Machine-learned estimates follow: all values approximate what the named method would give, and none is a calculation or measurement. Some random noise has been added.

For Mn on Ge's site next to interstitial C in zinc-blende SiGe (F-43m, an ordered alloy), the surrogate HSE06 hybrid DFT Eb for neutral pair from neutral constituents (energy released on pairing) is 2.4 eV.
With exchange and correlation described by surrogate HSE06 hybrid DFT, the pair binding energy (energy released on pairing) for neutral pair from neutral constituents for a Zn–N defect pair (Zn_i–N_Te) in zinc blende CdTe is 2.2 eV.
For a system consisting of the fluorine–tellurium complex (F_Si–Te_Si) in Si, the surrogate HSE06 hybrid DFT association energy (neutral defects, positive if bound) is about 1.88 eV.
Method: surrogate HSE06 hybrid DFT; property: incremental interstitial binding energy; structure: the complex formed when an interstitial tungsten atom joins a dopant-vacancy complex of composition Sb4V in diamond-cubic Ge (remark: all defects neutral); value: about 1.39 eV.
Within surrogate HSE06 hybrid DFT, the binding energy (positive if they attract) (between neutral defects) for a pair made of a sulfur substitutional and an interstitial zinc atom in diamond-cubic germanium (Fd-3m) comes to 2.42 eV.
Surrogate HSE06 hybrid DFT puts the pair binding energy (energy of the isolated neutral defects minus that of the neutral pair) for an adsorbed fluorine atom and arsenic on the Se sublattice on neighbouring sites in monolayer tungsten diselenide at 2.5 eV.
The value we adopt for the surrogate r2SCAN+rVV10 relaxed separation work (lower of the values for leaving the impurity on the film or on the substrate) of an interface holding 1.1e15 atoms/cm² of chromium between titanium aluminide (101) and dititanium nitride (101) (remark: this method has passed no lab check, and failed one on pairs that react) is 4.5 J/m2.
